1. R-3c Al2O3(0001) on P-4m2 InGaP2(001) [zincblende (100)], fit 2: ML-r²SCAN+rVV10 (remark: this method failed a lab check) W_sep 1.21 J m-2
2. Cmcm YGe(010) on R-3m Ba3Nb2O8(0001): ML-r²SCAN+rVV10 (remark: this method failed a lab check) W_sep 0.87 J m-2
3. Fm-3m Al (100) on P42/mnm CoGa3 (100): ML-r²SCAN+rVV10 (remark: this method failed a lab check) W_sep 2.31 J m-2
4. Pm-3m ScAl3 (100) on F-43m InP (100): ML-r²SCAN+rVV10 (remark: this method failed a lab check) W_sep 2.05 J m-2
5. I41/amd ScPO4 (110) on P213 ZrOS (110): ML-r²SCAN+rVV10 (remark: this method failed a lab check) W_sep 1.06 J m-2
6. F-43m ZnSe(100) on Pm-3m ErMg(100): ML-r²SCAN+rVV10 (remark: this method failed a lab check) W_sep 2.90 J m-2
7. Fd-3m ZnAl2S4 (100) on Pm-3m Fe4N (100): ML-r²SCAN+rVV10 (remark: this method failed a lab check) W_sep 2.31 J m-2
8. I4/mcm Ta2Si (101) on P-3m1 Er2O2Se (0001): ML-r²SCAN+rVV10 (remark: this method failed a lab check) W_sep 1.78 J m-2
9. Fd-3m Ge (111) on P-3m1 SnS2 (0001): ML-r²SCAN+rVV10 (remark: this method failed a lab check) W_sep 0.90 J m-2
10. Amm2 BaTiO3 (010) on Cmc21 BaZnF4 (010), fit 2: ML-r²SCAN+rVV10 (remark: this method failed a lab check) W_sep 0.88 J m-2
11. Pnma Na2S5 (011) on I-42d CuAlTe2 (001): ML-r²SCAN+rVV10 (remark: this method failed a lab check) W_sep 0.29 J m-2
12. F-43m TiCoSb (110) on P63/mmc MoS2 (0001): ML-r²SCAN+rVV10 (remark: this method failed a lab check) W_sep 0.82 J m-2
13. P63/mmc Zn (0001) on Fddd TiSi2 (010), fit 3: ML-r²SCAN+rVV10 (remark: this method failed a lab check) W_sep 1.89 J m-2
14. Pnma Ni3B (010) on R-3m RbErS2 (0001), fit 2: ML-r²SCAN+rVV10 (remark: this method failed a lab check) W_sep 0.47 J m-2
15. Cmc21 BaMgF4 (010) on P-3m1 SrMg2As2 (10-11): ML-r²SCAN+rVV10 (remark: this method failed a lab check) W_sep 0.54 J m-2
16. R-3m GeSb2Te4 (0001) on I41/a HfSnO4 (112): ML-r²SCAN+rVV10 (remark: this method failed a lab check) W_sep 0.42 J m-2
17. R-3m LaCuO2 (01-12) on P-3m1 CaZn2As2 (0001): ML-r²SCAN+rVV10 (remark: this method failed a lab check) W_sep 0.84 J m-2
18. P6/mmm YbSi2(10-11) on Fm-3m Au(111), fit 2: ML-r²SCAN+rVV10 (remark: this method failed a lab check) W_sep 2.20 J m-2
19. Fm-3m Pt (100) on Pmc21 AlInN2 (100) [wurtzite (11-20)]: ML-r²SCAN+rVV10 (remark: this method failed a lab check) W_sep 3.01 J m-2
20. Pnma NdBO3 (101) on R-3m Sb2Te3 (0001): ML-r²SCAN+rVV10 (remark: this method failed a lab check) W_sep 0.36 J m-2
21. Fd-3m LiGa (110) on Cmce P (010): ML-r²SCAN+rVV10 (remark: this method failed a lab check) W_sep 0.66 J m-2
22. Fm-3m Ir2P (100) on P4/nmm BaHBr (001): ML-r²SCAN+rVV10 (remark: this method failed a lab check) W_sep 0.97 J m-2
23. Pnma Ni3B (010) on Fm-3m MgS (100): ML-r²SCAN+rVV10 (remark: this method failed a lab check) W_sep 1.94 J m-2
24. Pm-3m ScPd3(110) on I41/a SrAu2O4(110): ML-r²SCAN+rVV10 (remark: this method failed a lab check) W_sep 3.80 J m-2